compound, space group, method, hole mass [m_e]
NdCd3P3, P63/mmc, ML-r2SCAN, 0.42
K2Ba2US6, C2/m, ML-r²SCAN+rVV10, 2.66